Zr$_{2}$HoNdO$_{7}$ (space group Imma) was studied in ML-DFT-r2SCAN, where its electronic polarisability equals 18.6 Å³ per formula unit.

orthorhombic perovskite RhGdO$_{3}$ was studied in ML-DFT-r2SCAN, where its electronic polarisability equals 9.5 Å³ per formula unit.